Approximate values: calculated results with some random noise added.

Using approximate HSE06 + spin-orbit coupling, we find that the VBO (Si$_{0.78125}$Ge$_{0.1875}$Sn$_{0.03125}$ − Si) for the Si$_{0.78125}$Ge$_{0.1875}$Sn$_{0.03125}$–Si heterointerface on a (001) Si substrate is 0.3 eV.
Going by approximate HSE06 + spin-orbit coupling, the VBO (Al$_{0.625}$Ga$_{0.375}$N − Al$_{0.25}$Ga$_{0.75}$N) for Al0.625Ga0.375N/Al0.25Ga0.75N on In0.125Al0.875N(0001) (remark: this method failed a lab check: barrier for holes) should be -0.2 eV.
For the InP–InGaP (87.5% In) heterointerface on a (001) InP substrate, approximate HSE06 + spin-orbit coupling gives the VBO (InP − In$_{0.875}$Ga$_{0.125}$P) as -0.2 eV.
What does approximate HSE06 + spin-orbit coupling give for the VBO (Si$_{0.625}$Ge$_{0.375}$ − Si$_{0.875}$Sn$_{0.125}$) of the SiGe (37.5% Ge)–SiSn (12.5% Sn) heterointerface on a (001) Si substrate? 0.0 eV.
For the VBO (β-In$_{0.25}$Ga$_{1.75}$O$_{3}$ − β-Al$_{1.25}$In$_{0.5}$Ga$_{0.25}$O$_{3}$) for β-In0.25Ga1.75O3/β-Al1.25In0.5Ga0.25O3 on β-Al0.25In0.5Ga1.25O3(010) (remark: this method failed a lab check: barrier for holes), the approximate dielectric-dependent hybrid + spin-orbit coupling value is 0.19 eV.
For the β-(Al$_{0.75}$In$_{0.25}$)$_{2}$O$_{3}$–β-Ga$_{2}$O$_{3}$ heterointerface on a (010) β-AlGaO$_{3}$ substrate (remark: this method failed a lab check: barrier for holes), the VBO (β-Al$_{1.5}$In$_{0.5}$O$_{3}$ − β-Ga$_{2}$O$_{3}$) expected from approximate dielectric-dependent hybrid + spin-orbit coupling is -0.36 eV.
What does approximate HSE06 + spin-orbit coupling give for the VBO (Ge − Si$_{0.4375}$Ge$_{0.5625}$) of the Ge–SiGe (56.25% Ge) heterointerface on a (001) Ge substrate? 0.2 eV.
According to approximate HSE06 + spin-orbit coupling, the VBO (Hg$_{0.5625}$Zn$_{0.4375}$S$_{0.9375}$Te$_{0.0625}$ − ZnSe) for the Hg$_{0.5625}$Zn$_{0.4375}$S$_{0.9375}$Te$_{0.0625}$–ZnSe heterointerface on a (001) GaAs substrate equals about 0.02 eV.
Modelling GaAs0.875P0.125/In0.125Ga0.875As on GaAs(001) with approximate HSE06 + spin-orbit coupling, one finds that the VBO (GaAs$_{0.875}$P$_{0.125}$ − In$_{0.125}$Ga$_{0.875}$As) is 0.11 eV.
Going by approximate HSE06 + spin-orbit coupling, the VBO (AlAs − ZnSe) for AlAs/ZnSe on Ge(110) should be about 0.5 eV.
For the In$_{0.125}$Ga$_{0.875}$As$_{0.5}$Sb$_{0.5}$–InAs heterointerface on a (001) InP substrate, approximate HSE06 + spin-orbit coupling gives the VBO (In$_{0.125}$Ga$_{0.875}$As$_{0.5}$Sb$_{0.5}$ − InAs) as about 0.2 eV.
For In0.9375Ga0.0625As0.875Sb0.125/Hg0.3125Cd0.5625Mg0.125Se on InP0.5Sb0.5(110) (remark: a layer has next to no gap), the VBO (In$_{0.9375}$Ga$_{0.0625}$As$_{0.875}$Sb$_{0.125}$ − Hg$_{0.3125}$Cd$_{0.5625}$Mg$_{0.125}$Se) at the approximate HSE06 + spin-orbit coupling level of theory is 0.76 eV.
Note on the SiSn (3.125% Sn)–SiGe (56.25% Ge) heterointerface on a (001) Si substrate: VBO (Si$_{0.96875}$Sn$_{0.03125}$ − Si$_{0.4375}$Ge$_{0.5625}$) with approximate HSE06 + spin-orbit coupling is about -0.19 eV.
Result for Al0.25Ga0.75As/Al0.5Ga0.5As0.6875P0.3125 on GaAs(110), approximate HSE06 + spin-orbit coupling level, VBO (Al$_{0.25}$Ga$_{0.75}$As − Al$_{0.5}$Ga$_{0.5}$As$_{0.6875}$P$_{0.3125}$): about -0.02 eV.
Result for the Al$_{0.0625}$Ga$_{0.9375}$As$_{0.5}$P$_{0.5}$–In$_{0.1875}$Al$_{0.75}$Ga$_{0.0625}$P heterointerface on a (001) AlAs$_{0.25}$P$_{0.75}$ substrate, approximate HSE06 + spin-orbit coupling level, VBO (Al$_{0.0625}$Ga$_{0.9375}$As$_{0.5}$P$_{0.5}$ − In$_{0.1875}$Al$_{0.75}$Ga$_{0.0625}$P): 0.70 eV.
Property: VBO (Al$_{0.8125}$Ga$_{0.1875}$As − In$_{0.3125}$Ga$_{0.6875}$P); system: the AlGaAs (81.25% Al)–InGaP (31.25% In) heterointerface on a (001) Al$_{0.1875}$Ga$_{0.8125}$As substrate; approximate HSE06 + spin-orbit coupling value: about -0.02 eV.
